Surrogate-model predictions

We ran surrogate hybrid DFT (HSE06) on Mg on Zr's site next to interstitial F in HfZrO4 in Pc (an ordered alloy) (remark: shallow levels aren't counted) and found that its E(−/3−) - E<sub>VBM</sub> is 1.81 eV. When a vacancy of O next to interstitial Co in monoclinic HfO2 in P21/c is calculated with ML-hybrid DFT (HSE06) (remark: shallow levels aren't counted), the E(0/−) - E<sub>VBM</sub> is 4.85 eV. When calcium on the gallium site paired with yttrium on the gallium site (CaGa–YGa) in monoclinic gallia is calculated with surrogate hybrid DFT (HSE06) (remark: shallow levels aren't counted), the E(+/0) - E<sub>VBM</sub> is 0.55 eV. We ran estimated hybrid DFT (HSE06) on sodium on the silicon site paired with a lithium interstitial defect (Na<sub>Si</sub>–Li<sub>i</sub>) in quartz (silicon dioxide) in P3<sub>2</sub>21 (remark: shallow levels aren't counted) and found that its E(−/2−) - E<sub>VBM</sub> is 3.69 eV. When lutetium on the lanthanum site paired with rhenium on the lanthanum site (LuLa–ReLa) in hexagonal lanthanum(III) oxide in P-3m1 is calculated with ML-predicted hybrid DFT (HSE06) (remark: shallow levels aren't counted), the E(2+/+) - E<sub>VBM</sub> is 3.21 eV. When substitutional tin paired with a chlorine interstitial defect (Sn<sub>C</sub>–Cl<sub>i</sub>) in C (carbon) in Fd-3m is calculated with estimated hybrid DFT (HSE06) (remark: shallow levels aren't counted), the E(+/0) - E<sub>VBM</sub> is 2.88 eV. We ran ML-estimated hybrid DFT (HSE06) on iron on the titanium site paired with nitrogen on the oxygen site (FeTi–NO) in anatase (titania) (remark: shallow levels aren't counted) and found that its E(6+/4+) - E<sub>VBM</sub> is 1.5 eV. We ran ML-hybrid DFT (HSE06) on manganese on the hafnium site paired with scandium on the silicon site (MnHf–ScSi) in zircon-type hafnium orthosilicate (remark: shallow levels aren't counted) and found that its E(+/0) - E<sub>VBM</sub> is 0.73 eV.